ML estimates for materials that may not exist (not simulated directly):

[ML-r²SCAN+rVV10] Cs2PbCe2Se6 in #12: E = 32.8 GPa
[ML-r2SCAN] Mg5O4Te in #65: E = 165 GPa
[ML-r²SCAN+rVV10] Ba6Rh2OF in Fm-3m: E = 44.4 GPa
[ML-r2SCAN] La3Ti10Al5Cu2Au20 in #146: E = 107 GPa
[ML-r²SCAN+rVV10] BiSb2Se5 in P21/m: E = 32.2 GPa
[ML-r2SCAN] Rb3VO4 in #62: E = 36.4 GPa
[ML-r2SCAN] La2Ni2Ga3 in C2/m: E = 84 GPa
[ML-r²SCAN+rVV10] NaLiAl3SbSe4 in Pm: E = 48.9 GPa